A neutral O vacancy in NaTaSi2O7 (space group Pc) (O-rich) was studied in ML-DFT-r2SCAN, where its E_form equals 5.67 eV.
trigonal CaZn₂As₂(0001) on tetragonal CaHI(001) was studied in ML-r2SCAN+rVV10 with HSE06 band edges, where its valence band step from CaHI to CaZn₂As₂ equals 2.70 eV.
Within ML-DFT-r2SCAN, V_F× in CuLiF₆ (space group P1̄) (under fluorine-rich conditions) is found to have an E_form of 1.25 eV.
Within ML-PBE0, SrCaDy₄O₈ (space group Pmc2₁) is found to have a high-frequency dielectric constant of 3.69.